# Predictions of a model fitted to DFT for real and hypothetical materials (not calculations)

Compound  Symmetry  Functional  Remark  Result
P63/mmc BaAgSb(0001) on P21/c Ca3WO6(001)  -  ML-r2SCAN+rVV10  this method failed a lab check  ideal work of separation 0.94 J/m^2
Zn8Hg3PdSi4Te8Se8  C2  ML-r2SCAN+rVV10  -  compression modulus 50.3 GPa
LaFeRu  Imma, No. 74  ML-DFT-r2SCAN  -  plasma frequency 3.16 eV
Y8BiSe3Te4  R-3m  ML-DFT-r2SCAN  -  compression modulus 69 GPa